Machine-learning estimates, not calculations

Task: estimate the estimated DFT-HSE06 result for a defect pair of scandium at the silicon position and fluorine at the silicon position in 4H-silicon carbide (remark: shallow levels aren't counted).
Answer: (2-/-) thermodynamic transition level above the valence band edge 2.56 eV

Q: What does ML-predicted DFT-HSE06 give for a defect pair of a lithium interstitial and sodium at the hafnium position in ferroelectric orthorhombic hafnium oxide (remark: shallow levels aren't counted)?
A: The (0/+) thermodynamic transition level above the valence band edge is 0.75 eV.